Surrogate-model predictions

ML-r2SCAN+rVV10 gives P4/mcc TaTe4(100) on P6/mmm YSi2(11-20) a work of separation of 0.6 J/m2.
ML-r2SCAN+rVV10 predicts that the Im-3m W(100)/Fd-3m C(100) interface (remark: this method failed a lab check: work of separation) has a work of separation of 4.4 J/m2.
ML-r2SCAN+rVV10 predicts that the Fm-3m Au(100)/Ibam V₆Si₅(110) interface has a work of separation of 3 J/m2.
ML-r2SCAN+rVV10 gives Pm-3m NiAl(110) on Fm-3m Li3Sb(110) (remark: this method failed a lab check: work of separation) a work of separation of 1.4 J/m2.
ML-r2SCAN+rVV10 gives the Pm-3m YMg(100)/I-42d CuInS₂(110) interface (remark: this method failed a lab check: work of separation) a work of separation of 2.7 J/m2.
ML-r2SCAN+rVV10 gives the R3m GeTe(11-20)/Fm-3m BaF₂(110) interface a work of separation of 0.3 J/m2.
ML-r2SCAN+rVV10 predicts that the P4/mmm TiAl(001)/Fm-3m CaS(100) interface (remark: this method failed a lab check: work of separation) has a work of separation of 1.5 J/m2.
ML-r2SCAN+rVV10 predicts that the Pm-3n Mo₃Ge(111)/P-31m InSiTe₃(0001) interface (remark: this method failed a lab check: work of separation) has a work of separation of 2.5 J/m2.
ML-r2SCAN+rVV10 predicts that the P6₃/mmc Ti₂AlN(0001)/Im-3m Na(110) interface has a work of separation of 1.6 J/m2.
ML-r2SCAN+rVV10 predicts that Ce(001) on SiC(110) (zinc blende structure) (remark: this method failed its lab check) has a work of separation of 3.2 J/m2.
ML-r2SCAN+rVV10 gives Pm-3n Mo3Ge(111) on P63/mmc Mg(10-10) a work of separation of 2.6 J/m2.
ML-r2SCAN+rVV10 predicts that the Pnnm Pd₂B(010)/I-43d Cu₁₅Si₄(100) interface has a work of separation of 2.9 J/m2.